A fitted model's guesses for possibly hypothetical materials (not first-principles results).

Calculations on BCo2 (space group Pnma) with ML-DFT-r2SCAN yield a volume-normalised absorption cross-section of a small spherical particle in water over 700–1350 nm of 4.27 μm²/μm³.

With ML-DFT-r2SCAN, we obtain for KGaSe2 (space group P3m1) a vibrational Helmholtz energy A_vib at 298 K of -44 meV/atom.